Learned estimates of DFT results for materials that may not exist (not simulated directly)

formula & space group & case & method & remark & result \\
\hline
FeInV$_{2}$Ba$_{2}$O$_{10}$ & P2$_{1}$, No. 4 & - & ML-r2SCAN+U and HSE06 & - & electronic permittivity 3.64 \\
AlPd gate on HfO$_{2}$, with 7 O/nm² at the interface & - & - & ML-r2SCAN & a learned potential made the glass; this method failed a lab check & effective work function 4.23 eV \\
Si$_{20.3}$Al$_{13.5}$Ge$_{1.8}$O$_{64.4}$ glass & - & - & ML-r2SCAN+rVV10 & a learned potential made the glass & Young's modulus 80 GPa \\
Ni$_{5}$Al$_{6}$Hf$_{3}$Y$_{6}$ & Pmmm, No. 47 & - & ML-r2SCAN & - & shear modulus 49 GPa \\
crystalline Hf$_{3}$Al gate on ZrO$_{2}$ & - & - & ML-r2SCAN & a learned potential made the glass; this method failed a lab check & effective work function 3.60 eV \\
MnAcNaO$_{6}$ & P312, No. 149 & - & ML-HSE06 & - & predicted band gap 1.35 eV \\
BiFe (0001) & R-3m, No. 166 & - & an ML model of the study of adsorption in HSE06+D4 (starting from r2SCAN's structures) & - & adsorption energy of O by HSE06+D4 1.41 eV \\
FeHfAl glass (atomic ratio Fe:Hf:Al = 59:31:10) & - & - & ML-r2SCAN & a learned potential made the glass; the modulus is about 15% above a fully relaxed glass's & Young's modulus 118 GPa \\
Ni$_{3}$Zn$_{10}$La$_{14}$Te$_{3}$O$_{43}$ & Cm, No. 8 & - & ML-HSE06 & - & electronic permittivity 4.28 \\
Be$_{4}$MgTeSe$_{4}$ (31-1) & Cc, No. 9 & from the bulk band edges & ML-r2SCAN & - & ionization energy 5.88 eV \\
Cu$_{3}$Au(111)–single-layer SnS$_{2}$ interface & - & - & ML-r2SCAN+rVV10 with HSE06 band edges & this method failed a lab check & electron barrier 0.18 eV \\
niobium oxide trichloride (NbOCl$_{3}$) & P4$_{2}$/mnm, No. 136 & - & ML-r2SCAN & - & mean lattice thermal conductivity with one isotope of each element at 300 K by the Boltzmann equation in r2SCAN 2.71 W/(m K) \\
Al–Zr–O–N glass (33.2 at.% Al, 8.8 at.% Zr, 38.8 at.% O and 19.1 at.% N) & - & - & ML-r2SCAN+rVV10 & a learned potential made the glass & density 3.75 g/cm³ \\
interface between La$_{0.7}$Ti$_{0.3}$O$_{1.41}$N$_{0.16}$ and GaN & - & - & ML-r2SCAN with hybrid band edges & a learned potential made the glass; this method failed a lab check & electron barrier 1.53 eV \\
C$_{4}$H$_{14}$MgN$_{2}$O$_{10}$P$_{2}$ & P2$_{1}$, No. 4 & - & ML-r2SCAN+rVV10 & - & mean electron effective mass 8.8 m_e \\
LaGaO$_{3}$/YLuO$_{3}$ interface, pseudomorphic on SrTiO$_{3}$(001) & - & - & an ML model of a dielectric-dependent hybrid+SOC & this method failed a lab check & electron barrier from the first layer into the second 1.19 eV \\
amorphous SiO$_{2}$/HfO$_{2}$ interface modified by an oxide layer of 75 at.% Sc and 25 at.% Zr on a cation basis & - & - & ML-r2SCAN & a learned potential made the glass; this method failed a lab check; the HfO2 is largely crystalline & threshold shift -0.099 V \\
amorphous SiO$_{2}$/HfO$_{2}$ interface modified by an oxide layer of 50 at.% C and 50 at.% Pr on a cation basis & - & - & ML-r2SCAN & a learned potential made the glass; this method failed a lab check; the HfO2 is largely crystalline & threshold shift -0.567 V \\
I in Ni at 550 K & - & - & ML-r2SCAN & - & free energy of segregation to grain boundaries -1.33 eV \\
PaNTe & Pnma, No. 62 & - & ML-optB86b-vdW & - & formation energy -1.54 eV/atom \\
Rb$_{2}$H$_{3}$PO$_{8}$Se & Pc, No. 7 & - & ML-HSE06 & - & electronic permittivity 2.23 \\
ZnAg$_{2}$SiSe$_{3}$S & Cm, No. 8 & Mn on the Si site & an ML model of the study of a defect (r2SCAN+rVV10, against HSE06's band edges) & further charges may be stable & defect's formation energy in mid-gap, under the growth that favours it 0.58 eV \\
Cs4Na4Cd2Pb3F22 & P2 & - & ML-r2SCAN & - & predicted band gap 1.63 eV \\
InMgLiSe$_{3}$ & Cm, No. 8 & - & ML-GW (G0W0@r2SCAN) & - & predicted band gap 3.23 eV \\